# Approximate values from a learned model for known or invented materials

We ran ML-r2SCAN on PuNiB2 (Pnma) and found that its E_form is -0.48 eV per atom.

When Ca2Ga3Ge (Cm) is calculated with ML-r2SCAN, the E_form is -0.54 eV per atom.